Surrogate-model predictions for possibly hypothetical materials (not first-principles results)

ML-r²SCAN gives Ti2V4CoAl3 (R-3m) a Debye temperature from the mean phonon frequency of 453 K.

ML-r²SCAN predicts that MgAl<sub>2</sub>N<sub>2</sub> (R-3m) has a Debye temperature from the mean phonon frequency of 827 K.

ML-r²SCAN predicts that InZnRhO<sub>4</sub> (Imma) has a Debye temperature from the mean phonon frequency of 679 K.

ML-r²SCAN predicts that ScCuO<sub>3</sub> (Pnma) has a Debye temperature from the mean phonon frequency of 714 K.

ML-r²SCAN predicts that PtSnGa (P2<sub>1</sub>3) has a Debye temperature from the mean phonon frequency of 239 K.

ML-r2SCAN+rVV10 predicts that ZnMn<sub>3</sub>Se<sub>4</sub> (Pmn2<sub>1</sub>) has a Debye temperature from the mean phonon frequency of 290 K.

ML-r2SCAN+U predicts that YPO<sub>3</sub> (C2/c) has a Debye temperature from the mean phonon frequency of 780 K.

ML-r²SCAN gives Cd<sub>2</sub>PAt (I-42d) a Debye temperature from the mean phonon frequency of 250 K.

ML-r2SCAN+U predicts that Y<sub>2</sub>Co(SO<sub>4</sub>)<sub>2</sub>(MnO<sub>3</sub>)<sub>2</sub> (P-1) has a Debye temperature from the mean phonon frequency of 861 K.

ML-r²SCAN gives Tl2SrNb6Cl18 (R-3) a Debye temperature from the mean phonon frequency of 344 K.

ML-r2SCAN+rVV10 predicts that C<sub>5</sub>H<sub>4</sub>MnN<sub>3</sub>O (Pnma) has a Debye temperature from the mean phonon frequency of 1778 K.

ML-r2SCAN+rVV10 predicts that Sr<sub>2</sub>ZnCuAs<sub>2</sub>Au<sub>2</sub> (P-31m) has a Debye temperature from the mean phonon frequency of 216 K.